Approximate values: calculated results with some random noise added.

If approximate HSE06 is used for B$_\text{i}$ diffusion in rutile GeO$_2$ (q = +3), the resulting migration barrier along [0 0 1] is about 1.2 eV.
Density functional theory with approximate r2SCAN (VASP, relaxed) puts the ΔSBH for electrons for Sn for Si in the film (site 5, with 6 Ti and 2 Si as neighbours) at a contact of amorphous Ti0.50Si0.50 on Si, sample 7 at about 0.0 eV.
Property: Arrhenius activation energy for diffusion; system: vacancy-assisted diffusion of substitutional Pt on Ni sites in fcc Ni; approximate r2SCAN value: 2.3 eV.
Estimated band line-up shift (Si$_{0.75}$Ge$_{0.25}$ minus Si) for nitrogen occupying Ge or Si lattice sites at the interface of Si$_{0.75}$Ge$_{0.25}$ on (001)-oriented silicon (1.69×10¹⁴/cm²) (remark: another sort of site lies lower; the alloy is an ordered stand-in; a nearly equal site gives another shift) (approximate HSE06): about 0.06 eV.
When C replacing N (C$_\text{N}$) in wurtzite AlN (P6$_3$mc) is treated with approximate HSE06, the E(0/−) - E$_{VBM}$ is about 1.65 eV.
Approximate HSE06 pair binding energy (positive if bound) for neutral defects for the complex formed by a Ga monovacancy and Se replacing As (V$_\text{Ga}$–Se$_\text{As}$) in zinc-blende GaAs (remark: v_Ga can rearrange into a lower defect): about 2.18 eV.
Density functional theory with approximate r2SCAN puts the segregation energy at the most favorable site for the H impurity in Al at T = 800 K at -0.33 eV.
